A machine-learned model estimated all of the following values to approximate the stated functional; they are not calculations or measurements. Some random noise has been added.

The ML-estimated HSE06 prediction for the binding energy (drop in energy from two distant neutral defects to one neutral pair) of Ag at an interstitial site and Ag at an interstitial site in adjacent positions in the Ge (Fd-3m) lattice is about 0.84 eV.
We consider an interstitial H atom bound to the dopant-decorated vacancy Be4V in silicon (remark: all defects neutral), for which the ML-estimated HSE06 interstitial-to-cluster binding energy is 1.9 eV.
For a system consisting of a vacancy with one Zn and one Te on neighbouring lattice sites in germanium, the ML-estimated HSE06 vacancy-dopant cluster binding energy (amount by which the neutral cluster lies below all its isolated neutral parts) is 3.4 eV.
Question: For C occupying one Si site directly beside interstitial H in SiGe (remark: all defects neutral), what is the pair binding energy in ML-estimated HSE06? Answer: about 1.7 eV.
Note that the ML-estimated HSE06 binding energy (cost of moving the two defects far apart, all species neutral) for vanadium at a site normally held by Ge and F at an interstitial site on neighbouring sites in germanium is about 2.38 eV.
Based on ML-estimated HSE06, the pair stabilization energy (energy saved by combining two neutral defects into a neutral complex) for one Pd atom in an interstitial position and one P atom in place of a host Si atom on neighbouring sites in SiGe, ordered as zinc blende (the real alloy is random) is estimated at 0.9 eV.
The total complex binding energy (summed formation energies of the neutral constituents minus that of the neutral cluster) that ML-estimated HSE06 assigns to a complex of one vacancy and one Sb and three Bi on adjoining lattice sites in silicon is about 6.7 eV.
With the ML-estimated HSE06 functional, the pair binding energy for the Pd interstitial next to one Fe atom in place of a host Ge atom in Ge (remark: all defects neutral) works out to about 1.21 eV.
